Ga2Hf2O7 on a GaN substrate | ML-r2SCAN with hybrid band edges (remark: a learned potential made the glass; this method failed a lab check) | electron barrier 1.3 eV
Al0.6Ta0.4O1.9 on an InP substrate | ML-r2SCAN with hybrid band edges (remark: a learned potential made the glass; this method failed a lab check) | electron barrier 2.5 eV
Hf0.8Al0.2O1.9 on a Ge7Sn substrate | ML-r2SCAN with hybrid band edges (remark: a learned potential made the glass; this method failed a lab check) | electron barrier 3.2 eV
amorphous Ta0.5Ho0.5O1.71N0.19 on SiGe3 | ML-r2SCAN with hybrid band edges (remark: a learned potential made the glass; this method failed a lab check; 4f levels left out) | electron barrier 1.7 eV